A fitted model's guesses for materials that may not exist:

Formula & Symmetry & Method & min. plasma freq. [eV] \\
\hline
AlCo$_{2}$Mg$_{2}$ & Immm & ML-r2SCAN & 2.78 \\
Co$_{3}$Sc$_{7}$TiY & Cmmm & ML-r2SCAN & 1.39 \\
GePt$_{5}$Si & P4/mmm & ML-r2SCAN & 2.61 \\
Bi$_{2}$SSb$_{2}$Te$_{10}$Y$_{13}$ & I4/mmm & ML-r2SCAN+rVV10 & 2.30 \\